ML-r²SCAN+U+rVV10 gives Co3In2F8 (C2/m) an electron DOS effective mass of 4 m_e.

ML-r²SCAN gives MgSnTeO6 (P312, #149) an electron DOS effective mass of 0.3 m_e.

ML-r²SCAN gives Sr3SiO5 (tristrontium silicate) (Imma, #74) an electron DOS effective mass of 0.4 m_e.

ML-r²SCAN+U gives Cu5MnF12 (C2/m, #12) an electron DOS effective mass of 5 m_e.

ML-r²SCAN+rVV10 gives Ra3CeTh2P6 (C2/m, #12) an electron DOS effective mass of 11 m_e.

ML-r²SCAN+rVV10 gives RbLiLaI5 (C2/c, #15) an electron DOS effective mass of 10 m_e.

ML-r²SCAN+rVV10 predicts that Sr2ZnSb2 (P21/c, #14) has an electron DOS effective mass of 1.3 m_e.

ML-r²SCAN+rVV10 predicts that TlSnF6 (P2/c, #13) has an electron DOS effective mass of 1.6 m_e.

ML-r²SCAN gives Rb3In3(AsO4)4 (C2/c, #15) an electron DOS effective mass of 0.4 m_e.

ML-r²SCAN predicts that Rb2Te2O5 (P21/c, #14) has an electron DOS effective mass of 2.2 m_e.

ML-r²SCAN predicts that Zn6Cr12Ga2Hg9S36 (Cmcm, #63) has an electron DOS effective mass of 1.0 m_e.

ML-r²SCAN+rVV10 gives C14N4Br4H6 (P-1, #2) an electron DOS effective mass of 5 m_e.